# A fitted model's guesses for real and hypothetical materials (not simulated directly)

* tetragonal TiNbZn2 in P4/mmm: ML-DFT-r2SCAN elastic shear modulus 62 GPa